| Formula | Symmetry | Method | Result |
|---|---|---|---|
| Sr2GdNO6 | R-3m | ML-r2SCAN | largest sphere-integrated spin magnetic moment 6.92 μ_B |
| La6Zn2Cd | Immm | ML-r2SCAN | lowest plasma frequency ωp 1.66 eV |